Rough figures, taken from calculations and perturbed at random.

With the approximate HSE06 functional, the migration barrier (in all three dimensions) for Ru_i migration in garnet Y3Al5O12 (charge state +4, unpaired electrons: 2) (remark: In r2SCAN a form with the displaced host atom further from the guest, or the host further rearranged, lies up to 0.2 eV below the lowest compact form) works out to about 1.18 eV.
Q: What is the approximate HSE06 migration barrier (in all three dimensions) for Br_i migration in fluorite-type CaF2 (charge state +1)? A: 1.0 eV.
For the migration barrier (in all three dimensions) of H migration by the interstitial mechanism in ZrO2 (P42/nmc, tetragonal, charge -1), approximate r2SCAN yields about 1.5 eV.
In the approximate r2SCAN description of Ru_i migration in bixbyite In2O3 (charge state +4, unpaired electrons: 2) (remark: The lowest form's or the saddle's largest moves, in the smaller cell and then in HSE06, add up to over 0.8 Å, so HSE06's value is less sure), the migration barrier (in all three dimensions) is 1.47 eV.
Density functional theory with approximate r2SCAN puts the migration barrier (in all three dimensions) for S_i migration in tetragonal SrTiO3 (charge state 0) at about 0.34 eV.
The table lists the approximate HSE06 migration barrier (in all three dimensions) for Al_i migration in zincblende CdTe (charge state +1) as 0.15 eV.
For reference, the approximate HSE06 migration barrier (within the (0 0 1) plane) for Ag_i migration in rhombohedral LiTaO3 (charge state +2, unpaired electrons: 1) is about 1.9 eV.
Here the migration barrier (along [1 0 0]) for As_i migration in rutile GeO2 (charge state +5) is given by approximate HSE06 as about 1.5 eV.
The approximate r2SCAN functional places the migration barrier (along [1 0 0]) for H_i migration in polar orthorhombic HfO2 (charge state -1) at 1.0 eV.
In the case of B migration by the interstitial mechanism in SiC (F-43m, 3C, charge +1) (remark: The lowest form's or the saddle's largest moves, in the smaller cell and then in HSE06, add up to over 0.8 Å, so HSE06's value is less sure), the migration barrier (in all three dimensions) from approximate HSE06 is 0.83 eV.
The entry for Ge migration by the interstitial mechanism in SnO (P4/nmm, tetragonal, charge 0) records the approximate HSE06 migration barrier (within the (0 0 1) plane) as 0.2 eV.
We consider Si_i migration in anatase TiO2 (charge state +4), for which the approximate r2SCAN migration barrier (in all three dimensions) is 1.7 eV.
Approximate HSE06 predicts the migration barrier (along [0 1 0]) for Ni migration by the interstitial mechanism in YF3 (Pnma, orthorhombic, charge +2, unpaired electrons: 2) to be about 1.97 eV.
With the approximate r2SCAN functional, the migration barrier (along [0 0 1]) for Si migration by the interstitial mechanism in GeO2 (P3121, α-quartz, charge +4) (remark: The lowest form's or the saddle's largest moves, in the smaller cell and then in HSE06, add up to over 0.8 Å, so HSE06's value is less sure) works out to 1.83 eV.
Checked the approximate r2SCAN migration barrier (along [0 1 0]) for vacancy-assisted diffusion of substitutional C on O sites in monoclinic ZrO2 (charge state 0) and got about 2.35 eV.
Result for vacancy-assisted diffusion of substitutional Mn on Co sites in hcp Co, approximate r2SCAN level, migration barrier (in all three dimensions): about 0.5 eV.
This section concerns vacancy-assisted diffusion of substitutional In on Y sites in rhombohedral YOF (charge state -3), whose migration barrier (within the (0 0 1) plane) in approximate r2SCAN is about 3.18 eV.
System: Mn migration by the interstitial mechanism in GeO2 (P42/mnm, rutile, charge +3, unpaired electrons: 4); functional: approximate HSE06; migration barrier (along [0 0 1]): 0.31 eV.
